La2Ti3Co3Se6 (Amm2, No. 38) by ML-r²SCAN => estimated bandgap 0.00 eV
Ag2S3 (Fdd2, No. 43), (001) face by ML-r²SCAN => surface formation energy 0.17 J/m2
Sr3O(CO4) (I4/mcm, No. 140) by ML-r²SCAN => electron effective mass m* 0.80 mₑ
MgNb2O6 (Pbcn), Mg migration by the vacancy mechanism, charge: 2, path: the easiest by ML-r2SCAN+U on a learned potential's paths => activation energy for migration 1.70 eV
Pb5Ta3O12F (P1, No. 1) by ML-HSE => heat of formation -2.14 eV atom⁻¹
PdLuF5 (C2/c, No. 15) by ML-r²SCAN (remark: without LO-TO splitting) => highest-frequency Γ mode without LO–TO splitting 577 cm^-1
ScAlAs2 (P-4m2, No. 115), aluminum–scandium anti-site defect pair, charge: 0 by ML-r2SCAN+rVV10 => site-exchange energy for two neighboring atoms -0.11 eV
amorphous Si79Y12La9 oxide by ML-HSE (remark: a learned potential made the glass) => estimated band gap including tail states 5.91 eV
LiBe3CuAg3P4 (Pmmn), neutral P vacancy, P-rich by ML-r²SCAN => formation energy 1.07 eV
fcc Cu (111)/rhombohedral CaPtF6 (01-12) stack, coincidence cell 2 by ML-r2SCAN+rVV10 with HSE06 band edges (remark: this method failed a lab check) => Schottky barrier Φ_n 1.11 eV
a-In0.08Ge0.25Te0.67 by ML-r2SCAN+rVV10 (remark: a learned potential made the glass) => Young's modulus E 22.8 GPa
V4WB4N (R-3m) by ML-r²SCAN => incompressibility 312 GPa
CaZrGeO5 (P-1, No. 2) by ML-HSE => electronic dielectric constant 3.45
MgZnSi (P-3m1, No. 164) by ML-HSE => estimated bandgap 0.00 eV
monolayer ZrS3 on In(001) by ML-r2SCAN+rVV10 => work per unit area to rigidly separate the interface 0.38 J/m2
LuAgGa2 (Cmcm, No. 63), (111) face by ML-r²SCAN => surface formation energy 1.13 J/m2
Mg3(SbO4)2 (C2/c, No. 15), (10-1) face, from the bulk band edges by ML-HSE => E_vac − E_VBM 8.45 eV
Al0.875Ga0.125As0.1875Sb0.8125/In0.1875Ga0.8125As0.5P0.5 heterostructure on a (001) GaSb substrate by ML-HSE06+SOC (remark: this method failed a lab check) => valence band step from In0.1875Ga0.8125As0.5P0.5 to Al0.875Ga0.125As0.1875Sb0.8125 -0.06 eV
ML WS2 contacted by Cu3Au (111) by ML-r2SCAN+rVV10 with HSE06 band edges (remark: this method failed a lab check) => Schottky barrier Φ_n 0.60 eV
Y2CF2 (P-3m1, No. 164) by ML-r²SCAN (remark: without LO-TO splitting) => highest-frequency Γ mode without LO–TO splitting 547 cm^-1
amorphous Sn51Zr28Si21 oxide by ML-r2SCAN+rVV10 (remark: a learned potential made the glass) => E_form -2.49 eV atom⁻¹
amorphous Ge31As12Te49Se8 by an ML model of a learned potential => volumetric mass density 5.11 g cm⁻³
6H-SiC (000-1) covered by Pd2Si by ML-r2SCAN with HSE06 band edges (remark: this method failed a lab check) => Schottky barrier Φ_n 1.05 eV
fcc Ag, dilute solid solution of ruthenium by ML-r²SCAN => impurity solution energy relative to its pure element 2.03 eV